film of tetragonal WO3(001) on trigonal MgI2(0001) / ML-r2SCAN+rVV10 (remark: this method failed a lab check) / interfacial work of separation 0.13 J/m²
NbNi2Se2 homobilayer / ML-r2SCAN+rVV10 (remark: this method failed a lab check) / work of adhesion 0.378 J/m²